Estimates from a network trained on simulations for possibly hypothetical materials (not simulated directly)

| formula | space group | case | method | median phonon group velocity (heat-carrying modes) [km s⁻¹] |
|---|---|---|---|---|
| Rb2SnTe4 | P21/c | at 300 K | ML-r2SCAN+rVV10 | 1.13 |